Surrogate-model predictions

| formula | symmetry | case | functional | remark | result |
|---|---|---|---|---|---|
| hexagonal gallium nitride | - | Ge–Fe defect pair (Ge_{Ga}–Fe_{i}) | ML-predicted HSE06 | shallow levels aren't counted | ε(2+/3+) − E_v 0.34 eV |
| rutile SnO2 | P42/mnm | C on O's site next to a vacancy of Sn | surrogate HSE06 | shallow levels aren't counted | acceptor ionization energy (-/0) 2.71 eV |